# Properties predicted by machine learning for possibly hypothetical materials (not calculations)

[ML-DFT-HSE06] NaC₄OSrH₇Cl (C2/m, monoclinic), (110) slab, from the bulk band edges: VBM depth below vacuum = 6.4 eV
[ML-HSE06 + spin-orbit coupling] Al₀.₂₅In₀.₇₅As/GaP₀.₄₃₇₅As₀.₅₆₂₅ heterojunction, pseudomorphic on ZnS₀.₀₆₂₅Te₀.₉₃₇₅(001) (remark: this method failed a lab check): band offset CBM(second layer) − CBM(first layer) = 0.2 eV
[ML-DFT-r2SCAN] Li4ReO5 (I4/m): compression modulus = 100 GPa
[ML-RPBE] Sc₂BiAs (P6₃/mmc, hexagonal), (101̄3) slab: energy of oxygen adsorption with the revised Perdew–Burke–Ernzerhof (RPBE) functional = -1.6 eV
[an ML model of a learned potential] Sb₂₁Te₅₅Se₂₄ glass: mass per unit volume = 5.7 g/cm3
[ML-r²SCAN+rVV10] Sr₅OSe₄ (I4, tetragonal) (remark: without LO-TO splitting): highest Γ-point phonon frequency = 276 cm-1
[an ML model of a learned potential] 60SiO₂·37MgO·3TiO₂ glass: mass per unit volume = 2.5 g/cm3
[ML-DFT-r2SCAN] Ga₃Ta₅ (P4/mmm, tetragonal): predicted electronic band gap = 0.0 eV